Machine-learning estimates, not calculations

Compound	Theory	Remark	Ideal work of separation [J/m2]
monoclinic Hf2Te(001)/orthorhombic BaPd(111)	ML-predicted r²SCAN+rVV10	-	1.13
rhombohedral TlBiS2(10-14)/orthorhombic LaYO3(100)	ML-predicted r²SCAN+rVV10	-	0.96
P4/mbm Nb3B2(111) on R-3m Bi(0001)	ML-predicted r²SCAN+rVV10	-	2.02
hexagonal MgB2(0001)/cubic PdCu3(111)	ML-predicted r²SCAN+rVV10	-	3.88
P4/mmm BaNb4O6(001) on Pnma ZrPtGe(001)	ML-predicted r²SCAN+rVV10	-	1.49
hexagonal AlB2(0001)/CrSi2-type NbGe2(0001)	ML-predicted r²SCAN+rVV10	-	3.2
cubic TmAu(100)/trigonal SrZn2P2(0001)	ML-predicted r²SCAN+rVV10	this method failed a lab check: work of separation	2.12
P4/nmm Ta2Se(001) on I-42m Ag2BaGeS4(001)	ML-predicted r²SCAN+rVV10	this method failed a lab check: work of separation	0.41
Ir(111)/anti-anatase-structured Mo2N(001) interface	ML-predicted r²SCAN+rVV10	this method has passed no lab check, and failed one on pairs that react	4.17
A15 W(100)/CrSi2-type TaGe2(10-10)	ML-predicted r²SCAN+rVV10	-	4.76
cubic Mo3Si(100)/face-centered cubic Pd(111)	ML-predicted r²SCAN+rVV10	-	4.59
La(111)/BaO-terminated cubic perovskite-structured BaTiO3(001) interface	ML-predicted r²SCAN+rVV10	this method failed a lab check: a work of adhesion's change between two substrates	0.99
hexagonal GaN(10-10)/tetragonal RbAlF4(100)	ML-predicted r²SCAN+rVV10	-	0.88
hexagonal Co(10-10)/hexagonal Si3N4(10-10)	ML-predicted r²SCAN+rVV10	this method failed a lab check: work of separation	2.82
body-centered cubic Mo(100)/tetragonal Ta4N5(001)	ML-predicted r²SCAN+rVV10	-	5.53
CuPd(110)/TiSi2(010) (C49 type) interface	ML-predicted r²SCAN+rVV10	this method has passed no lab check, and failed one on pairs that react	3.7
tetragonal PbF4(001)/cubic BaO(100)	ML-predicted r²SCAN+rVV10	-	1.01
Pd(001)/lithiophosphate-structured Li3PO4(110) interface	ML-predicted r²SCAN+rVV10	this method failed a lab check: a work of adhesion's change between two substrates	0.63
I4/mcm Fe2B(101) on P63/mmc CuS(0001)	ML-predicted r²SCAN+rVV10	-	2.33
I4/mcm Ni2B(211) on Pa-3 MgTe2(100)	ML-predicted r²SCAN+rVV10	this method failed a lab check: work of separation	1.51
R-3c Al2O3(0001) on F-43m AgI(111)B	ML-predicted r²SCAN+rVV10	-	0.42
body-centered cubic Ta(100)/tetragonal AlInP2(100) [zincblende (110)]	ML-predicted r²SCAN+rVV10	this method failed a lab check: work of separation	3.45
Cmcm NiB(111) on Pmmn RuB2(001)	ML-predicted r²SCAN+rVV10	-	3.18
K(110)/zabuyelite-structured Li2CO3(001) interface	ML-predicted r²SCAN+rVV10	this method failed a lab check: a work of adhesion's change between two substrates	0.5
Cmcm YGe3(021) on I4/mmm La2BiO2(101)	ML-predicted r²SCAN+rVV10	-	1.31
orthorhombic BiTi8O7(010)/B2 TmTl(111)	ML-predicted r²SCAN+rVV10	-	1.89
CrB-type TaB(111)/hexagonal La10Si8O3(10-10)	ML-predicted r²SCAN+rVV10	-	2.66
face-centered cubic Pt(111)/monoclinic Sr2Ru3O10(100)	ML-predicted r²SCAN+rVV10	-	1.18
cubic BaZrO3(110)/cubic PbS(110)	ML-predicted r²SCAN+rVV10	-	1.02
B2 NdCd(110)/rhombohedral BaTiO3(11-20)	ML-predicted r²SCAN+rVV10	this method failed a lab check: work of separation	2.18
P63/mmc Nb2GaC(0001) on Fd-3m PrPt2(100)	ML-predicted r²SCAN+rVV10	-	3.96
cubic Nb3Sn(110)/orthorhombic ScGe(001)	ML-predicted r²SCAN+rVV10	-	3.36